These calculated values have been blurred a little, so none is exact

According to approximate HSE, a $\mathrm{Al_{Zr}}$-$\mathrm{Hf_{Zr}}$ pair in monoclinic ZrO$_{2}$ has a trap depth E$_{c}$ − E$_{t}$ (1-/0) of 4.17 eV.
According to approximate HSE, a $\mathrm{Al_{Si}}$-$\mathrm{V_{Si}}$ pair in Si-I has a binding energy (energy cost of separating the pair) for $\mathrm{Al_{Si}}^{1-}$ + $\mathrm{V_{Si}}^{1-}$ ⇌ ($\mathrm{Al_{Si}}$-$\mathrm{V_{Si}}$)$^{2-}$ of 1.44 eV.